README: all listed values are machine-learned estimates of what the stated method would give and should not be cited as calculations or measurements. Some random noise has been added.

The predicted binding energy E$_b$ for neutral defects (energy cost of separating the pair) for Te on P's site next to interstitial Ti in zinc-blende GaP (F-43m), using surrogate DFT-HSE06, is -0.04 eV.
The pair binding energy (neutral charge states, negative if unbound) for substitutional Cd on the Mo site next to an adsorbed Mn atom in MoSe2 monolayer, according to surrogate DFT-HSE06, is 2.8 eV.
Going by surrogate DFT-HSE06, the binding energy (positive if they attract) (between neutral defects) for the cobalt-cadmium pair (Co_i–Cd_Zr) in ordered Hf0.5Zr0.5O2 (Pc, ordered arrangement of the alloy atoms) should be about 5.10 eV.
When a Hf<sub>i</sub>-Si<sub>Zr</sub> pair in monoclinic zirconia is treated with surrogate DFT-HSE06, the pairing energy for neutral defects (positive = bound) is 3.64 eV.
This section concerns Hf-site Sr adjacent to Zr-site Ag in ZrHfO₄ (Pc, no. 7, long-range-ordered alloy), whose binding energy (positive if they attract) (between neutral defects) in surrogate DFT-HSE06 is -0.1 eV.
Applied to a Co-on-W substitution paired with a Se vacancy (Co$_{W}$–V$_{Se}$) in 2H-tungsten(IV) selenide (P6$_{3}$/mmc), surrogate DFT-HSE06 gives the binding energy (positive if they attract) (between neutral defects) as about 1.39 eV.
